Estimates, from a fitted model

ML-estimated enthalpy of formation [eV/atom]
RbFe(SeO4)2: -1.22
CeSi2O6 (C2/m): -3.31
GeS0.5O0.5: -0.81
MoMn2S5 (C2/m, #12): -0.80
AsGaMn6Sb4: -0.23
YN3: -0.56
KIn5Te8: -0.51
Rb3Mg6Ba2F19: -3.78
MgBr8SO8: -0.59
H0.32Li0.2Mn0.8O2.16: -1.72
LaS6: -0.91
GaH3: 0.17
K2Ga3Se6: -1.02
Zr2IrPd3: -0.78
MnRh4Al8: -0.79
PdBrO2F2 (Cmcm, #63): -0.68
V3Se: -0.47
MgGe2 (Fd-3m, #227): -0.11
HfAg3: -0.08
MnAl2: -0.22
Dy5Mn2: -0.06
Ce2Sn: -0.68
LiTbH4 (P-6, #174): -0.58
NaC3: 0.16